1. amorphous Ge–Te–Se (21 at.% Ge, 20 at.% Te and 59 at.% Se): ML-r2SCAN+rVV10 (remark: a learned potential made the glass) density 4.52 g/cm^3